Estimates, from a fitted model

# ML-estimated volume per atom V₀ [Å^3]; ML-estimated enthalpy of formation ΔH_f [eV/atom]; ML-estimated bulk modulus B [GPa]; ML-estimated T_m [K]
Cs5Ga3Te7 is 42.4, -0.97, 14.4, 993
H2Na3O12PSi4 is 12.12, -2.63, 51, 1067
HINi (P4/nmm, #129) is 18.44, -0.21, 22.8, 664
As2S8Sr3 is 24.8, -1.25, 35.7, 1183
Ba6Fe2O17Sn4 (P6_3/mmc, #194) is 14.16, -2.49, 138, 1877
B3Ba15F15N9Pr is 19.70, -2.73, 57, 1337
B12CdH10Mn2S6 is 13.07, -0.30, 30.1, 800
Ag2F6GdK is 15.88, -2.75, 53, 982
Mo0.75W0.25 is 15.60, -0.03, 279, 2883
Br3H3NPr is 19.53, -1.29, 22.6, 717
Y2Ir3MoO12 is 11.80, -1.97, 189, 1674
Se3SiTl2 is 28.7, -0.49, 21.1, 785
F10H6K3ORh is 12.50, -2.07, 23.2, 562
Nd3O2S3Zn is 19.00, -2.67, 95, 1724
Eu4O7S3Si2 is 15.05, -2.99, 112, 1776
GaC7H4Br4OF is 17.44, -0.42, 9.5, 487
Ca2LaO6Ru is 13.21, -2.74, 129, 2014
CdH32Se28Te9 is 19.12, -0.08, 13.4, 467
YTlMn is 23.1, -0.33, 63, 1393
Na2NiH6C2O9 is 9.45, -1.39, 39.6, 723
GeHfRu is 16.21, -0.84, 196, 2172
PZr18B6SBr2N3 is 16.42, -1.17, 152, 2253
ClF6S7Sb is 21.2, -1.01, 11.1, 363
MgCo5.6Ge6Ru0.4 is 13.37, -0.24, 157, 1266